Estimates from a network trained on simulations (not first-principles results):

compound, space group, functional, absolute DOS spin polarization at E_F [%]
tetragonal intermetallic Mn2CoSn, "P4/mmm, No. 123", ML-r2SCAN, 10